Estimated by a model fitted to DFT

| compound | symmetry | case | theory | remark | result |
|---|---|---|---|---|---|
| monoclinic ZrO2 | - | one Ti atom in place of a host Zr atom next to interstitial K | surrogate HSE06 | shallow levels aren't counted | transition level above valence band (+1/0) 3.4 eV |
| zinc-blende GaSb | F-43m | Fe_Ga-O_Sb pair | estimated HSE06 | shallow levels aren't counted | 0/-2 ionization level above the VBM 0.65 eV |
| polar orthorhombic HfO2 | - | Be on Hf's site next to interstitial Mn | ML-HSE06 | shallow levels aren't counted | transition level above valence band (0/-1) 3.49 eV |
| cubic InP | F-43m | substitutional Ag on the In site directly beside the C-on-In substitution | surrogate HSE06 | shallow levels aren't counted | (+1/0) level measured from the valence band maximum 0.11 eV |